Estimated by a model fitted to DFT

surrogate r2SCAN+rVV10 predicts that the CsPbBr3(110) [Pm-3m]/ZnTe(110) [F-43m] interface has a work of separation of 0.3 J/m².

surrogate r2SCAN+rVV10 gives the TiSe(10-10) [P63/mmc]/LaPt2(100) [Fd-3m] interface a work of separation of 1.7 J/m².

surrogate r2SCAN+rVV10 predicts that the TiRe(100) [Pm-3m]/PtCoO2(0001) [R-3m] interface has a work of separation of 6.4 J/m².

surrogate r2SCAN+rVV10 gives R-3m UO2F2(0001) on Fddd RuGa2(010) a work of separation of 0.6 J/m².

surrogate r2SCAN+rVV10 predicts that the Mo2N(101) [I41/amd]/PtSn(10-10) [P63/mmc] interface has a work of separation of 3.1 J/m².

surrogate r2SCAN+rVV10 predicts that the NiB(110) [Cmcm]/Ho(10-10) [P63/mmc] interface has a work of separation of 4 J/m².

surrogate r2SCAN+rVV10 gives the Ti3SiC2(0001) [P63/mmc]/LuS(100) [Fm-3m] interface a work of separation of 2.5 J/m².

surrogate r2SCAN+rVV10 predicts that the TaB2(10-11) [P6/mmm]/Ti3Al(10-10) [P63/mmc] interface has a work of separation of 4.1 J/m².

surrogate r2SCAN+rVV10 predicts that the V2AlC(0001) [P63/mmc]/PrMg2(111) [Fd-3m] interface has a work of separation of 2.8 J/m².

surrogate r2SCAN+rVV10 gives the Cu6Sn5(100) [C2/c]/P2O5(100) [Pnma] interface (remark: this method failed a lab check: work of separation) a work of separation of 0.4 J/m².

surrogate r2SCAN+rVV10 predicts that the PaN(100) [Fm-3m]/TbN(100) [Fm-3m] interface (remark: this method failed a lab check: work of separation) has a work of separation of 3.5 J/m².

surrogate r2SCAN+rVV10 gives P42/mnm MoO2(100) on P63/mmc Pr(0001) a work of separation of 3.2 J/m².

surrogate r2SCAN+rVV10 gives Pbcn AlTaO4(001) on Fm-3m SrSe(100) a work of separation of 0.8 J/m².

surrogate r2SCAN+rVV10 gives the Hf(10-11) [P63/mmc]/Pd13Te3(100) [Fd-3m] interface a work of separation of 4.4 J/m².

surrogate r2SCAN+rVV10 predicts that the CoB(110) [Pnma]/PdCoO2(01-12) [R-3m] interface has a work of separation of 2.7 J/m².

surrogate r2SCAN+rVV10 predicts that the W(100) [Im-3m]/RhSi(100) [P213] interface has a work of separation of 4.5 J/m².

surrogate r2SCAN+rVV10 predicts that the Rb3AuO(110) [Pm-3m]/NdS2(100) [P21/c] interface has a work of separation of 0.5 J/m².

surrogate r2SCAN+rVV10 gives the NdSe2(100) [P21/c]/BaZrO3(100) [Pm-3m] interface a work of separation of 1 J/m².

surrogate r2SCAN+rVV10 predicts that the Au(111) [Fm-3m]/Pt3Ge(112) [I4/mcm] interface has a work of separation of 2.3 J/m².

surrogate r2SCAN+rVV10 predicts that the Ta-terminated tungsten carbide-structured TaN(10−12)/Ca(111) interface (remark: this method has passed no lab check, and failed one on pairs that react) has a work of separation of 2.1 J/m².

surrogate r2SCAN+rVV10 predicts that the Cr3C2(101) [Pnma]/Pt2Si(112) [I4/mmm] interface has a work of separation of 3.6 J/m².

surrogate r2SCAN+rVV10 predicts that Pm-3m VRh3(100) on Fm-3m Pb(110) has a work of separation of 2.8 J/m².

surrogate r2SCAN+rVV10 predicts that Cmcm ZrTe5(010) on R-3m NaErS2(10-11) (remark: this method failed a lab check: work of separation) has a work of separation of 0.4 J/m².

surrogate r2SCAN+rVV10 predicts that the LaCuO3(01-12) [R-3c]/TbHg(100) [Pm-3m] interface has a work of separation of 7.1 J/m².